These calculated values have been blurred a little, so none is exact

[approximate HSE06] monoclinic HfO2 (space group P21/c), single In atom replacing Hf in the first coordination shell of Si occupying one Hf site (remark: some electrons of In_Hf–Si_Hf(-2) may be the host's own; some electrons of In_Hf–Si_Hf(-3) may be the host's own): thermodynamic -2/-3 level above the valence band = 5.26 eV
[approximate HSE06] 4H-SiC (space group P63mc), nearest-neighbor pair of interstitial hydrogen and substitutional silicon on the carbon sublattice: transition level above valence band (+1/-1) = 2.3 eV